Estimates for ideal, clean interfaces

1. SrPd2 (100) (Fd-3m) on top of Cu (110) (Fm-3m): surrogate r²SCAN+rVV10 interface separation energy 2.41 J/m^2